Formula & Space group & Method & Permittivity at 633 nm (ε2) \\
\hline
In17Sn12 & I-43m, cubic & ML-DFT (r2SCAN) & 24.8 \\
Pt2NbIn & P4/mmm, tetragonal & ML-DFT (r2SCAN) & 17.8 \\
Ir3Sn7 & Im-3m, cubic & ML-DFT (r2SCAN) & 22.9 \\
CaGa6Zn4 & P-6m2, hexagonal & ML-DFT (r2SCAN) & 34.2 \\
CrPd2Au2 & P2/c, monoclinic & ML-DFT (r2SCAN) & 19.4 \\
Ho5Ir3 & P63/mcm, hexagonal & ML-DFT (r2SCAN) & 23.8 \\
ScMg2Ba & Fmmm, orthorhombic & ML-DFT (r2SCAN) & 12.8 \\
Ta4Co2N & Pc, monoclinic & ML-DFT (r2SCAN) & 26.9 \\
TiV2Fe3 & P4/mmm, tetragonal & ML-DFT (r2SCAN) & 18.8 \\
La2NiMg & P4/n, tetragonal & ML-DFT (r2SCAN) & 18.5 \\
MgSc2Ni & P31m & ML-DFT (r2SCAN) & 14.9 \\
V12PtSi3 & Pmmm, orthorhombic & ML-DFT (r2SCAN) & 33.4 \\
Ca3ZrZn2Ga2 & Cc, monoclinic & ML-DFT (r2SCAN) & 18.8 \\
CoNiP & P-62m, hexagonal & ML-DFT (r2SCAN) & 22.2 \\
NdYMnFeSb2 & P4/mbm & ML-DFT (r2SCAN) & 14.1 \\
V5InGaSe4 & Imm2, orthorhombic & ML-DFT (r2SCAN) & 14.7 \\
Ti8PtNi3 & P4/mmm, tetragonal & ML-DFT (r2SCAN) & 28.2 \\
Rh7Sc & Fm-3m, cubic & ML-DFT (r2SCAN) & 24.4 \\
ScNi2Al2Si & Pmmn, orthorhombic & ML-DFT (r2SCAN) & 14.9 \\
YAl2Zn & Immm & ML-DFT (r2SCAN) & 27.9 \\
Mg8Co2Bi3 & Cmmm & ML-DFT (r2SCAN) & 22.9 \\
BaPd3F2 & P6/mmm, hexagonal & ML-DFT (r2SCAN) & 11.5 \\
Nb12CuAl3 & Pmmm, orthorhombic & ML-DFT (r2SCAN) & 27.4 \\
CaAg2Ir2 & I4/mmm, tetragonal & ML-DFT (r2SCAN) & 21.2 \\